Please note that all values here are machine-learned estimates of the indicated method's results, not actual calculations or measurements. Some random noise has been added.

The short answer is that the ML-estimated r²SCAN interfacial work of separation for a film of Rh(001) on LiNbO3(11-20) with an amount of O equivalent to 0.27 ML at the interface (remark: not checked against measurements) is 0.9 J/m^2.
For the interface segregation energy (referenced to the dopant inside the semiconductor, negative if the best interface site attracts it) of interstitial C at the interface of Pb on Si(111) (remark: an idealized interface), ML-estimated r²SCAN yields about -1.2 eV.
For a system consisting of the (Hf_i + P_C) complex in 3C-silicon carbide, the ML-estimated HSE complex binding energy (neutral pair from neutral constituents, positive = bound) is 0.4 eV.
For the interface segregation energy (referenced to the dopant inside the semiconductor, negative if the best interface site attracts it) of B substituting for Si at the interface between Sn and Si(110) (remark: an idealized interface), ML-estimated r²SCAN yields -0.9 eV.
What does ML-estimated HSE give for the binding energy of the complex (energy released on pairing) for neutral pair from neutral constituents of the Cu(Si)–Zrᵢ complex in Si-I? 2.3 eV.
In the ML-estimated r²SCAN description of Hf4CuSi4 (relaxed from COD 7213544) on Si(110) with Mg on a host lattice site at the interface (remark: an idealized interface), the interface segregation energy (referenced to the dopant inside the semiconductor, negative if the best interface site attracts it) is -3.2 eV.
In the ML-estimated r²SCAN+rVV10 description of an overlayer of Sb(0001) on W2C(111) with O at a dose of 4.8e14 cm^-2 at the buried interface (remark: this method has passed no lab check, and failed one on pairs that react), the work of separation after relaxation is 0.4 J/m^2.
